Neural-network predictions for real and hypothetical materials (not simulated directly)

orthorhombic Ge2 K2 Nb1 O10 Ta1 [Pna2_1, #33]
functional: ML-GW (G0W0 from r2SCAN)
estimated E_gap: 6.07 eV

trigonal Cs1 K1 O3 Te1 [P-3m1, #164]
functional: ML-PBE0
estimated E_gap: 5.62 eV

CaLa5S6 [C2/m]
functional: ML-HSE06
estimated E_gap: 0.00 eV

Ba3Ho3Mo4C9 [P21/m]
functional: ML-HSE06
remark: 4f levels left out
estimated E_gap: 0.00 eV

cubic Dy4 Ge3 Mg3 Sc8 Se6 [Pm-3m, #221]
functional: ML-HSE06
remark: 4f levels left out
estimated E_gap: 0.00 eV

monoclinic Ge4 Mg1 O8 [Cm, #8]
functional: ML-HSE06
estimated E_gap: 3.53 eV

trigonal Ga35 H3 P36 [P3m1, #156]
functional: ML-HSE06
estimated E_gap: 2.06 eV

tetragonal Al4 Bi1 Sb3 [I-42m, #121]
functional: ML-GW (G0W0 from r2SCAN)
estimated E_gap: 1.63 eV

Hg27OSe26 [F-43m]
functional: ML-HSEsol
estimated E_gap: 0.00 eV

rhombohedral ordered MgSe0.5Te0.5 [R-3m, #166]
functional: ML-DD-r2SCANH with spin-orbit coupling
estimated E_gap: 1.57 eV

monoclinic Li1 Nd2 Os1 S6 [P2_1/c, #14]
functional: ML-HSE06
remark: 4f levels left out
estimated E_gap: 1.31 eV

TlAg3Mo2S6 [P1]
functional: ML-HSE06
estimated E_gap: 1.38 eV